These calculated values have been blurred a little, so none is exact

diamond cubic Si (Fd-3m), interstitial Mn; approximate HSE06; energy of the +2/+1 transition above the valence band top 0.51 eV
β-Ga2O3, N_O substitution next to Sn on the Ga site; approximate HSE06; transition level above valence band (+2/+1) 1.39 eV
Hf0.5Zr0.5O2 in hafnia's polar orthorhombic form, with Hf and Zr in alternate (001) planes, Mg substituting for Hf immediately neighbouring a vacant O site; approximate HSE06; energy of the 0/-1 transition above the valence band top 4.18 eV
zinc-blende InP (F-43m), O substituting for P immediately neighbouring a single P vacancy; approximate HSE06 (remark: the host may rearrange around O_P–v_P(+2); at or just beyond a band edge in HSE06); energy of the +4/+2 transition above the valence band top -0.45 eV
polar orthorhombic HfO2, Sr_Hf-Ta_Hf pair; approximate HSE06 (remark: some electrons of Sr_Hf–Ta_Hf(-5) may be the host's own; Sr_Hf–Ta_Hf(-5) may not be converged; some electrons of Sr_Hf–Ta_Hf(-6) may be the host's own; Sr_Hf–Ta_Hf(-6) may not be converged); -5/-6 ionization level above the VBM 5.96 eV
4H-SiC (P63mc), single C atom replacing Si as a nearest neighbour of a single Cl atom replacing C; approximate HSE06 (remark: C_Si–Cl_C(-1) can rearrange into a lower defect; C_Si–Cl_C can rearrange into a lower defect); transition level above valence band (0/-1) 3.11 eV
hexagonal GaN, B substituting for Ga directly beside the Zn-on-Ga substitution; approximate HSE06; 0/-1 ionization level above the VBM 0.45 eV